Estimated by a model fitted to DFT

ML-estimated hybrid DFT (HSE06) gives the Li$_{i}$-Sn$_{B}$ complex in zinc-blende boron nitride an E$_b$ (Fermi energy at the valence band edge, positive means attraction) of -0.54 eV.
ML-hybrid DFT (HSE06) predicts that the C$_{i}$-Li$_{Ga}$ complex in monoclinic gallium(III) oxide (remark: shallow levels aren't counted) has a triple donor level (3+/2+) above E$_v$ of 0.72 eV.
ML-hybrid DFT (HSE06) predicts that the In$_{C}$-Be$_{Si}$ complex in 3C-silicon carbide (remark: shallow levels aren't counted) has an acceptor level (0/-) above E$_v$ of 1.36 eV.
estimated hybrid DFT (HSE06) predicts that the Mn$_{i}$-Sb$_{Si}$ complex in zinc-blende SiGe (chemically ordered alloy) has an E$_b$ (neutral pair from neutral constituents, positive means attraction) of 0.26 eV.
ML-predicted hybrid DFT (HSE06) predicts that the O$_{i}$-K$_{Hf}$ complex in HZO (Pc) (chemically ordered alloy) (remark: shallow levels aren't counted) has a donor level (+/0) below E$_c$ of 4.42 eV.
surrogate DFT (r2SCAN) predicts that migration of the gallium interstitial in α-quartz germania (q = -1) has a migration barrier of 1 eV.
estimated hybrid DFT (HSE06) gives the Cu$_{i}$-Bi$_{Si}$ complex in diamond cubic silicon (Fd$\bar{3}$m) an E$_b$ (Bi$_{Si}$[+] + Cu$_{i}$[+] -> (Bi$_{Si}$-Cu$_{i}$)[2+], positive means attraction) of -0.39 eV.
estimated hybrid DFT (HSE06) predicts that F on O's site next to interstitial O in Si2N2O (Cmc21) has an E$_b$ (Fermi energy at mid-gap, positive means attraction) of 4.27 eV.
surrogate hybrid DFT (HSE06) predicts that the Cl$_{i}$-N$_{O}$ complex in wurtzite beryllium oxide has an E$_b$ (N$_{O}$[-] + Cl$_{i}$[+] -> (N$_{O}$-Cl$_{i}$)[0], positive means attraction) of 2.48 eV.
ML-estimated DFT (r2SCAN) gives diffusion of nitrogen-site tin via nitrogen vacancies in rock-salt zirconium nitride a migration barrier of 4.31 eV.
surrogate hybrid DFT (HSE06) gives migration of the tantalum interstitial in rhombohedral yttrium oxyfluoride (q = +1) a migration barrier of 2.01 eV.
surrogate hybrid DFT (HSE06) gives the P$_{N}$-Mn$_{Ga}$ complex in hexagonal gallium nitride (remark: shallow levels aren't counted) an acceptor level (0/-) above E$_v$ of 2.12 eV.